Estimates from a network trained on simulations for materials that may not exist (not simulated directly):

1. LiScSb (lithium scandium antimonide) (P4/nmm), (110) surface: ML-RPBE RPBE adsorption energy of CH3 0.31 eV
2. HfO2 with a ZnFe metal gate: ML-DFT-r2SCAN (remark: a learned potential made the glass) W_sep (unrelaxed) 0.98 J/m²